Predictions of a model fitted to DFT for known or invented materials (not first-principles results)

With ML-r2SCAN meta-GGA, we obtain for MgAg8Sn2 (Immm) a formation energy of 0.00 eV/atom.